At the ML-HSE06 level, the (10-14) surface plane of Ba2AmSbO6 (R-3) (from the bulk band edges) shows a valence band maximum below the vacuum level of 5.75 eV. At the ML-r2SCAN+rVV10 level, CaY2O4 (Pnma) shows a bulk modulus of 125 GPa.